# Neural-network predictions for known or invented materials (not simulated directly)

With ML-HSE06, we obtain for N on the O site in AlGeO3 [P-31m] (remark: further charges may be stable) a (0/-) thermodynamic transition level above the valence band edge of 2.43 eV.
Calculations on Pb5ZrSi4O15 [Cmm2] with ML-r2SCAN yield a hole eff. mass of 2.20 m₀.
Calculations on MoSe2 (0001) deposited on Sr3SiO (100) with ML-r2SCAN+rVV10 (remark: this method failed a lab check) yield a separation work of 0.75 J/m².
Calculations on KZnPO4 [Pna2_1] with ML-r2SCAN yield a static dielectric constant κ of 6.33.
Calculations on the LaSc0.5Y0.5O3–Sr0.5Pb0.5HfO3 heterointerface on KNbO3(001) with an ML model of a dielectric-dependent hybrid + SOC (remark: this method failed a lab check) yield an Ev(LaSc0.5Y0.5O3) - Ev(Sr0.5Pb0.5HfO3) of -0.67 eV.
With ML-r2SCAN, we obtain for Mg15NiS16 [Im-3m] a predicted energy gap of 1.87 eV.
Calculations on La2SbTe2 [P4/mbm] with ML-r2SCAN yield a modulus of elasticity in shear of 24.6 GPa.
With ML-r2SCAN with HSE06 band edges, we obtain for a missing S atom in Ag2PbMgS4 [I-4] (remark: further charges may be stable) a (0/-) thermodynamic transition level above the valence band edge of 1.27 eV.
With ML-r2SCAN, we obtain for the (21-30) surface plane of Hf6AlS2 [P-62m] a surface energy per unit area of 1.75 J/m².
With ML-r2SCAN, we obtain for amorphous (TeO2)0.573(B2O3)0.22(GeO2)0.207 (remark: a learned potential made the glass) a static dielectric constant ε0 of 12.0.
With ML-r2SCAN+rVV10 with HSE06 band edges, we obtain for Pb on Co's site in CuCo4AlSe8 [F-43m] (in the growth that favours it most) (remark: further charges may be stable) a formation energy with the Fermi level at midgap of 1.75 eV.
Calculations on the Nb3Mo–a-ZrO2 interface, with 4.5 O/nm² at the interface with ML-r2SCAN (remark: a learned potential made the glass; this method failed a lab check) yield an effective work function of 3.99 eV.